These calculated values have been blurred a little, so none is exact

With approximate hybrid DFT (HSE06), we obtain for platinum diffusing interstitially in zircon-type ZrSiO₄ (I4₁/amd, no. 141) (2+ charge state) a migration barrier along [0 0 1] of 0.8 eV. With approximate hybrid DFT (HSE06), we obtain for P on Si's site next to interstitial C in 4H-SiC (P63mc) an E(+2/+1) - E_VBM of 1.08 eV. With approximate DFT (r2SCAN), we obtain for Mn migration by the vacancy mechanism in Al (Fm-3m) (fcc, on Al's site, paired with a vacancy of Al) a 3D migration barrier of 1.07 eV. Calculations on W_Hf–Al_Hf in monoclinic ordered Hf₀.₅Zr₀.₅O₂ (Pc, no. 7) (compositionally ordered alloy) with approximate hybrid DFT (HSE06) (remark: some electrons of Al_Hf–W_Hf(-5) may be the host's own; Al_Hf–W_Hf(-5) may not be converged; some electrons of W_Hf(-4) may be the host's own) yield a binding energy of the complex (Al_Hf⁻¹ + W_Hf⁻⁴ ⇌ (Al_Hf–W_Hf)⁻⁵, > 0 is attractive) of -0.51 eV.